A fitted model's guesses for possibly hypothetical materials:

ML-r²SCAN predicts that crystalline Mo3TiN4 on top of a-HfSiO4 (remark: a learned potential made the glass; this method failed a lab check) has an EWF of 4.09 eV.
ML-r²SCAN+rVV10 gives amorphous As31Ti24Te34Se11 (remark: a learned potential made the glass) a Young's modulus (Y) of 30.7 GPa.
ML-r²SCAN+rVV10 predicts that the (001) surface of HgZnTe2 (P-4m2) has a surface energy σ of 0.31 J/m².
ML-r²SCAN gives HfMg2Al4GeN8 (I222, no. 23) a bulk modulus K of 178 GPa.
ML-HSE06 predicts that the (001) surface of Ga4SnSb2Te (I-42m) (from the bulk band edges) has an ionization energy of 4.62 eV.
ML-r²SCAN predicts that a CuZn/AlAs(001) Schottky junction has a γ_int of 1.08 J/m².
ML-r²SCAN+rVV10 predicts that Li2HgZnI4 (I-42m, no. 121) has an effective hole mass of 1.22 m0.
ML-HSE06 predicts that K2LiCrBr6 (P-3m1, no. 164) has an optical dielectric constant of 3.24.